Surrogate-model predictions

ML-r2SCAN+rVV10 gives P4/mmm TiAl(001) on P6/mmm YSi2(10-11) a work of separation of 3.4 J/m².
ML-r2SCAN+rVV10 predicts that HfIr3(110)/BaZnF4(110) (remark: this method failed a lab check: work of separation) has a work of separation of 2.14 J/m².
ML-r2SCAN+rVV10 predicts that ZrMo2(100)/MgS(100) (remark: this method failed a lab check: work of separation) has a work of separation of 1.9 J/m².
ML-r2SCAN+rVV10 gives Cr5B3(001)/LuPd(100) a work of separation of 4.05 J/m².
ML-r2SCAN+rVV10 predicts that Cmcm CsCuO(110) on P63/mmc WS2(0001) has a work of separation of 0.25 J/m².
ML-r2SCAN+rVV10 predicts that Ti5Al2C3(0001)/Pt3Ge(211) has a work of separation of 5.08 J/m².
ML-r2SCAN+rVV10 predicts that I41/amd NbBO4(110) on P63/m PrBr3(11-20) has a work of separation of 0.22 J/m².
ML-r2SCAN+rVV10 predicts that Ta2Se(001)/Pr2O2S(0001) (remark: this method failed a lab check: work of separation) has a work of separation of 0.5 J/m².
ML-r2SCAN+rVV10 predicts that CuAu(101) on HfO2(111) (baddeleyite structure) (remark: this method failed a lab check: a work of adhesion's change between two substrates) has a work of separation of 0.89 J/m².
ML-r2SCAN+rVV10 gives BaTe3(101)/Mg2Sn(111) a work of separation of 0.75 J/m².
ML-r2SCAN+rVV10 gives HoAs(100)/NiS(11-20) a work of separation of 1.43 J/m².
ML-r2SCAN+rVV10 gives BaH2(001)/SrF2(111) a work of separation of 0.56 J/m².
ML-r2SCAN+rVV10 predicts that V(100)/Ti2N(110) has a work of separation of 4.47 J/m².
ML-r2SCAN+rVV10 gives CuZn(110) on NiSi2(110) (fluorite structure) (remark: this method has passed no lab check, and failed one on pairs that react) a work of separation of 2.68 J/m².
ML-r2SCAN+rVV10 predicts that Pnma Cr3C2(100) on P6/mmm LaGa2(10-11) has a work of separation of 2.97 J/m².
ML-r2SCAN+rVV10 gives TaN(10-10) [P-6m2]/KHoS2(10-11) (remark: this method failed a lab check: work of separation) a work of separation of 0.44 J/m².
ML-r2SCAN+rVV10 predicts that Fd-3m LaNi2(110) on Fm-3m NbN(100) has a work of separation of 2.3 J/m².
ML-r2SCAN+rVV10 predicts that K(110)/MgF2(110) (remark: this method failed a lab check: a work of adhesion's change between two substrates) has a work of separation of 0.43 J/m².
ML-r2SCAN+rVV10 predicts that BaSe3(001)/BaGeF6(01-12) has a work of separation of 0.56 J/m².
ML-r2SCAN+rVV10 gives TaSi2(10-10)/Rb2O(110) (remark: this method failed a lab check: work of separation) a work of separation of 2.54 J/m².
ML-r2SCAN+rVV10 predicts that V2AlC(0001)/NbPd3(112) has a work of separation of 5.29 J/m².
ML-r2SCAN+rVV10 predicts that Hf3Ge(100)/TiGa3(001) has a work of separation of 3.27 J/m².
ML-r2SCAN+rVV10 gives Cmcm TiSi2(001) on Cmcm Al2TiO5(011) (remark: this method failed a lab check: work of separation) a work of separation of 0.84 J/m².
ML-r2SCAN+rVV10 gives R-3m Ti5Al2C3(0001) on P63mc CdS(0001)A (remark: this method failed a lab check: work of separation) a work of separation of 3.44 J/m².
ML-r2SCAN+rVV10 predicts that Al(111) on Sc-ended ScB2(11−21) (aluminium diboride structure) (remark: this method has passed no lab check, and failed one on pairs that react) has a work of separation of 1.97 J/m².
ML-r2SCAN+rVV10 gives Nb4O5(100)/Ac(100) a work of separation of 3.1 J/m².
ML-r2SCAN+rVV10 predicts that Ta(110)/CaAgAs(10-10) (remark: this method failed a lab check: work of separation) has a work of separation of 2.96 J/m².
ML-r2SCAN+rVV10 predicts that Ru7B3(0001)/NiSi2(111) has a work of separation of 4.54 J/m².
ML-r2SCAN+rVV10 gives Tl(10-10)/PbSe(100) (remark: this method failed a lab check: work of separation) a work of separation of 0.56 J/m².
ML-r2SCAN+rVV10 gives YPd3(100)/Co2FeAl(100) a work of separation of 4.58 J/m².
ML-r2SCAN+rVV10 predicts that Ni(111)/N-terminated tungsten carbide-structured TaN(0001) (remark: this method has passed no lab check, and failed one on pairs that react) has a work of separation of 3.66 J/m².
ML-r2SCAN+rVV10 predicts that K2PdCl4(111)/AgBr(100) has a work of separation of 0.34 J/m².